Estimated by a model fitted to DFT

When an extra, interstitial hydrogen atom beside a Cl_C substitution in 3C-SiC (F-43m) is calculated with ML-estimated HSE06, the binding energy (positive if they attract) (Cl_C(+1) + H_i(-1) → Cl_C–H_i(0)) is 1.48 eV.